AlTi3ClN's ML-estimated transverse sound speed is 4.48 km·s⁻¹.

Ga7C3 [Pnma]'s ML-estimated transverse sound speed is 3.47 km·s⁻¹.